ML estimates:

ML-r²SCAN shifted to the HSE06 gap run on KRb(BF4)2 (R-3m) finished: Abbe number (νd) = 130
ML-r²SCAN shifted to the HSE06 gap run on Ca5Ta4O15 (P2_12_12_1) finished: Abbe number (νd) = 35
ML-r²SCAN shifted to the HSE06 gap run on La3(TeO6)(BO3) (P63) finished: Abbe number (νd) = 47
ML-r²SCAN shifted to the HSE06 gap run on ZnCo2Te2O8 (C2/c) finished: Abbe number (νd) = 23
ML-r²SCAN+U shifted to the HSE06 gap run on Ba3CrO6 (P2_1/m) finished: Abbe number (νd) = 10
ML-r²SCAN+U shifted to the HSE06 gap run on Ca2CrSbO6 (C2/m) finished: Abbe number (νd) = 35
ML-r²SCAN+U shifted to the HSE06 gap run on MgZnFeB5O12 (P21/c) finished: Abbe number (νd) = 8
ML-r²SCAN shifted to the HSE06 gap run on NiCaF5 (C2/c) finished: Abbe number (νd) = 24
ML-r²SCAN+rVV10 shifted to the HSE06 gap run on C13H17MoO2Se (P-1) finished: Abbe number (νd) = 14
ML-r²SCAN shifted to the HSE06 gap + SOC run on K2Pb(SeO3)2 (R-3m) finished: Abbe number (νd) = 25
ML-r²SCAN+U shifted to the HSE06 gap run on Ca2CrIO8 (Cm) finished: Abbe number (νd) = 18
ML-r²SCAN+rVV10 shifted to the HSE06 gap run on C3H11ClNOP (P-1) finished: Abbe number (νd) = 58
ML-r²SCAN+rVV10 shifted to the HSE06 gap run on Na2H4WO6 (C2/c) finished: Abbe number (νd) = 40
ML-r²SCAN shifted to the HSE06 gap run on Gd3ScO6 (Cmc2_1) finished: Abbe number (νd) = 40
ML-r²SCAN+rVV10 shifted to the HSE06 gap run on Ca2Ge6H7SO2 (P-1) finished: Abbe number (νd) = 7
ML-r²SCAN+rVV10 shifted to the HSE06 gap run on C15H10IFO2S (P-1) finished: Abbe number (νd) = 15